Surrogate-model predictions

Compound & Theory & Remark & Work of separation [J/m²] \\
\hline
cubic Fe(110) deposited on fcc Th(111) & surrogate r²SCAN+rVV10 & - & 3.81 \\
orthorhombic FeAl$_{6}$(001) deposited on α2-Ti$_{3}$Al(10-10) & surrogate r²SCAN+rVV10 & - & 3.83 \\
cubic Sc$_{3}$InN(100) deposited on tetragonal HfH$_{2}$(112) & surrogate r²SCAN+rVV10 & - & 2.74 \\
CaCu5-type YCo$_{5}$(10-10) deposited on tetragonal TiAl$_{3}$(101) & surrogate r²SCAN+rVV10 & - & 4.56 \\
I4/mcm Co2B(110) on I4/mmm Li2CN2(101) & surrogate r²SCAN+rVV10 & this method failed a lab check: work of separation & 1.02 \\
cubic PmPo(100) deposited on hexagonal Ru$_{7}$B$_{3}$(10-10) & surrogate r²SCAN+rVV10 & - & 2.82 \\
orthorhombic ScGe(010) deposited on hexagonal VB$_{2}$(10-11) & surrogate r²SCAN+rVV10 & - & 2.76 \\
cubic KCl(100) deposited on trigonal CuScS$_{2}$(11-20) & surrogate r²SCAN+rVV10 & - & 0.58 \\